compound; symmetry; system; method; remark; result
Al2Ga3Co2Rh4; #156; -; ML-DFT (r2SCAN); -; plasma frequency 3.82 eV
ScZrNiCu; Amm2; -; ML-DFT (r2SCAN); -; formation energy -0.30 eV per atom
O solute in hcp Co at 900 K; -; -; ML-DFT (r2SCAN); -; free energy of segregation to grain boundaries -0.84 eV
P42/ncm AuBr(001)/Imma Zn2SnO4(010) [spinel (110)] heterointerface; -; -; ML-r2SCAN+rVV10 with HSE06 band edges; -; valence offset (film less substrate) 0.60 eV
K3Mn2I2Cl5; I4/mmm; -; ML-hybrid DFT (HSE06); -; estimated band gap 4.75 eV
(01-2)-oriented Al16V3Co12Pt surface; #1; -; ML-DFT (r2SCAN); -; surface energy 2.14 J/m²
F-43m AlSb(111)B/Pm-3m Rb3AuO(110) heterointerface; -; -; ML-r2SCAN+rVV10 with HSE06 band edges; -; valence offset (film less substrate) 0.58 eV
Fm-3m NaF(100)/P-4m2 AlGaAs2(100) [zincblende (110)] junction; -; -; ML-r2SCAN+rVV10; this method failed a lab check; work of separation 0.48 J/m²
Lu8Zr7N6; #166; -; ML-DFT (r2SCAN); -; shear modulus 66 GPa
Ca4Mg12GaPd2Rh; #225; -; ML-DFT (r2SCAN); -; formation energy -0.29 eV per atom
InxGa1−xSb (x = 0.5)–InAs0.75P0.1875Sb0.0625 heterointerface, pseudomorphic on GaSb(001); -; -; ML-HSE06 + SOC; this method failed a lab check; electron barrier from the first layer into the second -0.71 eV
HfZr2Al2; #127; -; ML-DFT (r2SCAN); -; shear modulus 76 GPa
WMn4Ru; #216; -; ML-DFT (r2SCAN); -; formation energy 0.17 eV per atom
aluminium oxyfluoride (AlOF); #187; -; ML-DFT (r2SCAN); -; electronic permittivity by r2SCAN 2.41
(100)-oriented Rb2CuSbO4 surface; #82; -; ML-DFT (r2SCAN); -; ionization potential 3.64 eV
RbHgI3; Pnma; (001) surface; ML-r2SCAN+rVV10; -; ionization potential 6.25 eV